Surrogate-model predictions for possibly hypothetical materials (not calculations)

[ML-r2SCAN shifted to the HSE06 gap] AcTlCu4F14 (space group I41/amd): ideal solar conversion efficiency of a 0.5 micron thick PV cell without phonon-assisted absorption = 0.0 %
[ML-r2SCAN+rVV10 shifted to the HSE06 gap] orthorhombic Ba₄TeSe₃ (space group Pmmm): ideal solar conversion efficiency of a 0.5 micron thick PV cell without phonon-assisted absorption = 6.8 %
[ML-r2SCAN shifted to the HSE06 gap] trigonal CuZrTeO₆ (space group P3̄1c): ideal solar conversion efficiency of a 0.5 micron thick PV cell without phonon-assisted absorption = 1.7 %
[ML-r2SCAN shifted to the HSE06 gap] tetragonal Ba₄SnF₁₀ (space group I4/m): ideal solar conversion efficiency of a 0.5 micron thick PV cell without phonon-assisted absorption = 0.0 %
[ML-r2SCAN+rVV10 shifted to the HSE06 gap] CsBrCl6 (space group C2/m): ideal solar conversion efficiency of a 0.5 micron thick PV cell without phonon-assisted absorption = 2.2 %
[ML-r2SCAN+U shifted to the HSE06 gap] tetragonal Ni₁₉FeO₂₀ (space group I4/mmm): ideal solar conversion efficiency of a 0.5 micron thick PV cell without phonon-assisted absorption = 1.1 %
[ML-r2SCAN shifted to the HSE06 gap + spin-orbit coupling] orthorhombic SrCa₂Te₃ (space group Immm): ideal solar conversion efficiency of a 0.5 micron thick PV cell without phonon-assisted absorption = 3.2 %
[ML-r2SCAN+rVV10 shifted to the HSE06 gap] rhombohedral C₁₅H₁₀CdTe₆ (space group R3): ideal solar conversion efficiency of a 0.5 micron thick PV cell without phonon-assisted absorption = 18.0 %